Surrogate-model predictions

Formula, Method, Remark, Result
half-Heusler TmNiSb(100)/tetragonal InGaAs2(100) [zincblende (110)] interface, ML-estimated r2SCAN+rVV10, -, ideal work of separation (W_sep) 1.52 J m⁻²
Pm-3m SrTl(111) on Pm-3m SmRh(110), ML-estimated r2SCAN+rVV10, -, ideal work of separation (W_sep) 1.74 J m⁻²
Pm-3m TaIr3(111) on P-62m TaN(11-20), ML-estimated r2SCAN+rVV10, -, ideal work of separation (W_sep) 3.04 J m⁻²
F-43m GaN(100) on F-43m AlSb(100), ML-estimated r2SCAN+rVV10, -, ideal work of separation (W_sep) 3.48 J m⁻²
413 MAX phase AlTi4N3(0001)/rhombohedral Ti5Al2C3(0001) interface, ML-estimated r2SCAN+rVV10, -, ideal work of separation (W_sep) 4.84 J m⁻²
cubic LaSb(100)/cubic BP(110) interface, ML-estimated r2SCAN+rVV10, this method failed a lab check: work of separation, ideal work of separation (W_sep) 1.25 J m⁻²
zinc-blende AlSb(110)/pyrite-type RuTe2(100) interface, ML-estimated r2SCAN+rVV10, -, ideal work of separation (W_sep) 1.09 J m⁻²
Immm CsS(011) on I-42d CdSnAs2(110), ML-estimated r2SCAN+rVV10, -, ideal work of separation (W_sep) 0.39 J m⁻²
C15 NdPt2(110)/cubic CoSi(110) interface, ML-estimated r2SCAN+rVV10, -, ideal work of separation (W_sep) 3.16 J m⁻²
R-3 ZnPdF6(01-12) on I4/mmm Ba2ZnN2(110), ML-estimated r2SCAN+rVV10, -, ideal work of separation (W_sep) 2.37 J m⁻²
tetragonal GeO2(110)/rock-salt MgO(100) interface, ML-estimated r2SCAN+rVV10, -, ideal work of separation (W_sep) 0.89 J m⁻²
Ag(111) on SrMoO4(112) (scheelite structure), ML-estimated r2SCAN+rVV10, this method failed a lab check: a work of adhesion's change between two substrates, separation work 0.59 J m⁻²
Mg(0001) on LiF(001) (rock salt structure), ML-estimated r2SCAN+rVV10, this method failed a lab check: a work of adhesion's change between two substrates, separation work 0.22 J m⁻²
tetragonal TaMoN(001)/tetragonal Ag4SiO4(111) interface, ML-estimated r2SCAN+rVV10, this method failed a lab check: work of separation, ideal work of separation (W_sep) 1.58 J m⁻²
Fm-3m PtSn2(110) on Fm-3m Pb(100), ML-estimated r2SCAN+rVV10, -, ideal work of separation (W_sep) 1.01 J m⁻²
Im-3m Na(110) on Pm-3m NbO(100), ML-estimated r2SCAN+rVV10, -, ideal work of separation (W_sep) 1.12 J m⁻²